ML estimates for possibly hypothetical materials.

We ran ML-r²SCAN on Er2NbSn6 (space group Cmmm) and found that its imaginary part of the dielectric constant due to interband transitions at 1 eV is 37.6.
When Zr7Co2Ga2 (space group Imm2) is calculated with ML-r²SCAN, the imaginary part of the dielectric constant due to interband transitions at 1 eV is 39.5.